| compound | space group | functional | elastic tensor component C33 [GPa] |
|---|---|---|---|
| rhombohedral TiAl2Ga2Si | #166 | ML-r²SCAN | 162 |
| rhombohedral V2Mn3CoPt2 | #161 | ML-r²SCAN | 260 |
| monoclinic Ba12Zn2Ge2PN4 | #11 | ML-r²SCAN | 44 |
| tetragonal Nb3MgPt | #107 | ML-r²SCAN | 212 |
| trigonal ErLaCu2Ga2 | #164 | ML-r²SCAN | 98 |
| tetragonal MgZrCoPd | #99 | ML-r²SCAN | 158 |
| monoclinic Ba3SnGe3Se | #12 | ML-r²SCAN | 65 |
| orthorhombic Ba5Y2Co2Sn4Rh2 | #74 | ML-r²SCAN | 64 |